Estimates, from a fitted model

For each compound: ML-estimated band-gap energy [electron volts]; ML-estimated modulus of elasticity [GPa]; ML-estimated Debye temperature θ_D [K]; ML-estimated thermal conductivity [W/m·K]
NaHo0.7Lu0.3O2: 5.99 150 415 4.0
Ba2KNb3O10: 3.28 140 402 1.8
Gd4AlSbS9: 2.32 76 270 0.76
LaSbSe1.8S0.2O: 0.96 63 212 1.1
KZr0.85Ge0.15CuSe3: 1.00 49 205 0.9
Nd4S3O4: 2.65 110 323 3.3
Na0.99Ag0.01Cl: 7.81 35 313 5.4
BaH16Mg2Br6O8: 5.83 29 255 1.1
Zn10GeP8: 1.34 110 359 3.4
HgPdSeS: 1.02 43 158 1.3
Ca7GeB3BrO13: 5.37 100 472 2.0
Ge0.06Te0.03Pb0.97Se0.94: 0.25 64 171 1.1
KDy2Ag3Te5: 1.22 46 171 0.62
RbKTe: 2.73 16 137 1.4
AuC2: 1.95 90 258 15
Ba0.7Mg0.3Cu2GeSe4: 1.83 60 240 0.75
Ga5Ge(PbO3)4: 3.44 80 287 1.6
Cs0.2V0.1In0.9Cu0.75Te2: 0.93 38 165 1.2
SrSnN2: 1.83 190 434 7.5
CaBiO2I: 3.21 53 202 1.3
ordered TlIn0.5Al0.5Se2: 1.59 37 161 0.47
Ga2Au3S7Cl: 1.89 34 168 1.4
SeH3GeBr3: 3.08 16 145 0.9
Sn2BiSe2I3: 1.28 26 134 0.45
Lu0.35Ho0.65VO4: 3.67 140 412 6.5
Li2V4S4O19: 2.30 90 481 2.9
Cu0.92Zn0.08F2: 3.76 74 356 2.8
In6Cu3ISe10: 1.23 46 194 1.7
Ga0.7Zn0.3As0.52S0.48: 2.02 100 328 6.4
Nb2PdS6: 0.82 63 269 13
Cs8Gd2Sn2Ge7I26: 1.55 19 121 0.30
H2AgBi0.03Sb0.97Br6: 2.63 14 118 0.36